MgCd3S4 [P-43m], lithium at the magnesium position; an ML model of the study of a defect (r2SCAN+rVV10, against HSE06's band edges) (remark: further charges may be stable); ΔHf of the defect at EF = E_VBM + Eg/2 in its most favorable growth limit: 0.36 eV